TbLaRb2S4 (P1) by ML-r2SCAN+rVV10 => frequency of the uppermost LO branch as q → 0 300 cm-1
Cr3GaMg2S8 (R-3m) by ML-DFT-r2SCAN => frequency of the uppermost LO branch as q → 0 410 cm-1
Ba2SrZnSb2O (Immm) by ML-r2SCAN+rVV10 => frequency of the uppermost LO branch as q → 0 373 cm-1
La2BaTe4 (I-42d) by ML-r2SCAN+rVV10 => frequency of the uppermost LO branch as q → 0 155 cm-1
CuSe2O6F2 (P-1) by ML-r2SCAN+rVV10 => frequency of the uppermost LO branch as q → 0 1000 cm-1
FeTeO4F (C2/m) by ML-DFT-r2SCAN => frequency of the uppermost LO branch as q → 0 909 cm-1
V2La5O12 (C2) by ML-r2SCAN+U => frequency of the uppermost LO branch as q → 0 746 cm-1
CrCuO4 (Cmcm) by ML-DFT-r2SCAN => frequency of the uppermost LO branch as q → 0 1003 cm-1
TiCr2Ag2Se6 (P-31m) by ML-DFT-r2SCAN => frequency of the uppermost LO branch as q → 0 284 cm-1
PbCl4 (I4/mmm) by ML-r2SCAN+rVV10 => frequency of the uppermost LO branch as q → 0 342 cm-1
FeRb2IF6 (I4/mmm) by ML-r2SCAN+U => frequency of the uppermost LO branch as q → 0 570 cm-1
Eu2O3 (C2/c) by ML-r2SCAN+U => frequency of the uppermost LO branch as q → 0 553 cm-1
ZrGeO3 (P21/m) by ML-r2SCAN+rVV10 => frequency of the uppermost LO branch as q → 0 768 cm-1
Bi2Hg7Ba3K7P7 (C2/c) by ML-DFT-r2SCAN => frequency of the uppermost LO branch as q → 0 317 cm-1
KLi3FeN6O12 (C2/c) by ML-r2SCAN+U => frequency of the uppermost LO branch as q → 0 1514 cm-1
Cu4Ga2SiSe7 (P1) by ML-DFT-r2SCAN => frequency of the uppermost LO branch as q → 0 409 cm-1
Co2OF2 (P42/nmc) by ML-DFT-r2SCAN => frequency of the uppermost LO branch as q → 0 613 cm-1
BaBScO4 (C2) by ML-DFT-r2SCAN => frequency of the uppermost LO branch as q → 0 1208 cm-1
CdMgK2P2 (P63/mmc) by ML-DFT-r2SCAN => frequency of the uppermost LO branch as q → 0 343 cm-1
Bi2OSe2 (C2/m) by ML-r2SCAN+rVV10 => frequency of the uppermost LO branch as q → 0 563 cm-1
Hf2Sr3Ba5F24 (R3m) by ML-DFT-r2SCAN => frequency of the uppermost LO branch as q → 0 511 cm-1
BeCu2GeSe2S2 (Fmm2) by ML-DFT-r2SCAN => frequency of the uppermost LO branch as q → 0 530 cm-1
AlMgRbP2 (P21/c) by ML-DFT-r2SCAN => frequency of the uppermost LO branch as q → 0 442 cm-1
MgInSiO5H (P212121) by ML-DFT-r2SCAN => frequency of the uppermost LO branch as q → 0 3073 cm-1